Surrogate-model predictions

Sc2O3 (Ia-3), diffusing Zr interstitials in the +4 charge state, bixbyite | estimated r2SCAN | migration energy: 2.29 eV